A fitted model's guesses for materials that may not exist (not first-principles results):

compound & method & remark & hole barrier from the first layer into the second [eV] \\
\hline
β-AlIn0.5Ga0.5O3/β-Al1.5In0.5O3 on β-Al0.25Ga1.75O3(001) & an ML model of a dielectric-dependent hybrid with spin–orbit coupling & this method failed a lab check & 0.3 \\
β-Al0.5In0.5GaO3/β-Al1.5Ga0.5O3 on β-Al0.5Ga1.5O3(001) & an ML model of a dielectric-dependent hybrid with spin–orbit coupling & this method failed a lab check & 0.6 \\
SrHfO3/KTaO3 on SrTiO3(001) & an ML model of a dielectric-dependent hybrid with spin–orbit coupling & this method failed a lab check & -0.1 \\
PbSnO3/PbZr0.25Ge0.75O3 on KTa0.5Nb0.5O3(001) & an ML model of a dielectric-dependent hybrid with spin–orbit coupling & this method failed a lab check & -0.3 \\
LaGaO3/Sr0.5Pb0.5Hf0.25Ti0.75O3 on CaSn0.25Ti0.75O3(001) & an ML model of a dielectric-dependent hybrid with spin–orbit coupling & this method failed a lab check & -1.3 \\
KTa0.5Sb0.5O3/PbHf0.5Ti0.5O3 on YScO3(001) & an ML model of a dielectric-dependent hybrid with spin–orbit coupling & this method failed a lab check & -1.5 \\
NaTaO3/SrZrO3 on SrTiO3(001) & an ML model of a dielectric-dependent hybrid with spin–orbit coupling & this method failed a lab check & 0.1 \\
Ba0.5Sr0.5ZrO3/PbSnO3 on Ba0.5Pb0.5HfO3(001) & an ML model of a dielectric-dependent hybrid with spin–orbit coupling & this method failed a lab check & -0.8 \\
AgNbO3/SrHf0.5Ti0.5O3 on BaSn0.5Ge0.5O3(001) & an ML model of a dielectric-dependent hybrid with spin–orbit coupling & this method failed a lab check & 0.9 \\
β-Al1.5In0.25Ga0.25O3/β-Al1.25In0.25Ga0.5O3 on β-Al1.5Ga0.5O3(001) & an ML model of a dielectric-dependent hybrid with spin–orbit coupling & this method failed a lab check & -0.1 \\
Sr0.5Pb0.5Sn0.75Ti0.25O3/Ba0.5Sr0.5HfO3 on PrScO3(001) & an ML model of a dielectric-dependent hybrid with spin–orbit coupling & this method failed a lab check & 1.1 \\
BaTiO3/CaHf0.25Sn0.75O3 on K0.5Na0.5NbO3(001) & an ML model of a dielectric-dependent hybrid with spin–orbit coupling & this method failed a lab check & 1.0 \\